crystal, theory, γ_int [J m⁻²]
NbPt2/InAs(110), ML-r2SCAN, 1.0
SrVO3/α-Ga2O3(0001), ML-r2SCAN, 0.0